Machine-learning estimates, not calculations

Q: What does estimated HSE06 give for an extra O atom between lattice sites as a nearest neighbour of Ag at a site normally held by In in bixbyite In2O3?
A: The energy released by the reaction Ag_In(0) + O_i(0) → Ag_In–O_i(0) is 1.51 eV.

Task: estimate the estimated HSE06 result for a single Mn interstitial as a nearest neighbour of one C atom in place of a host N atom in Si2N2O [Cmc21].
Answer: binding energy at E_F = the conduction band's bottom -0.43 eV

Q: What does ML-HSE06 give for one N atom in an interstitial position immediately neighbouring P at a site normally held by O in HfZrO4 [Pc] (an ordered alloy)?
A: The binding energy of the pair in charge state +4 is 2.28 eV.

Task: estimate the surrogate HSE06 result for the P_Si-Zr_Si complex in 4H-SiC.
Answer: energy gain upon P_Si(+1) + Zr_Si(-1) → P_Si–Zr_Si(0) 0.61 eV

Q: What does ML-predicted HSE06 give for a Be_i interstitial beside substitutional O on the Sb sublattice in cubic GaSb?
A: The binding energy with pair and constituents neutral is 1.24 eV.

Task: estimate the ML-estimated HSE06 result for a nearest-neighbor pair of an extra, interstitial oxygen atom and a lithium interstitial in wurtzite GaN [P63mc].
Answer: equilibrium binding energy at mid-gap 0.55 eV

Q: What does ML-HSE06 give for interstitial Co next to the Sr-on-Hf substitution in monoclinic HfO2 [P21/c]?
A: The binding energy of the pair in charge state +1 is 1.96 eV.

Q: What does ML-predicted HSE06 give for Sb on the Si sublattice in the first coordination shell of Ga on the Zr sublattice in zircon, ZrSiO4?
A: The binding energy (positive if they attract) (Ga_Zr(-1) + Sb_Si(-1) → Ga_Zr–Sb_Si(-2)) is 0.24 eV.

Task: estimate the ML-predicted HSE06 result for the C_N-Si_B pair in bulk hexagonal BN.
Answer: E_B (neutral) 2.96 eV

Q: What does ML-predicted HSE06 give for a complex of the Te-on-Si substitution and an extra Na atom between lattice sites at nearest-neighbour separation in diamond cubic Si?
A: The binding energy (positive if they attract) (between neutral defects) is 0.41 eV.

Q: What does estimated HSE06 give for the Cl_O-Se_O pair in cassiterite (SnO2)?
A: The pair binding energy at total charge +3 is -0.23 eV.

Q: What does surrogate HSE06 give for a nearest-neighbor pair of an O_P substitution and an In atom occupying a Ga site in 3C-GaP?
A: The complex binding energy, In_Ga(0) + O_P(-1) → In_Ga–O_P(-1) is 0.63 eV.

Task: estimate the ML-predicted HSE06 result for Fe on Si's site next to Hf on Si's site in β-Si3N4.
Answer: binding energy (positive if they attract) (Fe_Si(0) + Hf_Si(0) → Fe_Si–Hf_Si(0)) 0.32 eV

Task: estimate the surrogate HSE06 result for a cobalt interstitial paired with interstitial hydrogen in rutile TiO2.
Answer: neutral-state association energy 0.15 eV

Task: estimate the ML-estimated HSE06 result for the first-neighbour pair formed by the Mn_La substitutional defect and Ca substituting for La in hexagonal La2O3.
Answer: binding energy (positive if they attract) (Ca_La(-1) + Mn_La(-1) → Ca_La–Mn_La(-2)) 0 eV

Task: estimate the estimated HSE06 result for Be at an Al site paired with a Fe interstitial in wurtzite AlN.
Answer: binding energy of the complex formed via Be_Al(0) + Fe_i(+2) → Be_Al–Fe_i(+2) 1.87 eV